A fitted model's guesses for materials that may not exist (not simulated directly).

| formula | symmetry | method | remark | highest optical phonon frequency at Γ [1/cm] |
|---|---|---|---|---|
| TiB31CN31 | #160 | ML-DFT-r2SCAN | without LO-TO splitting | 1215 |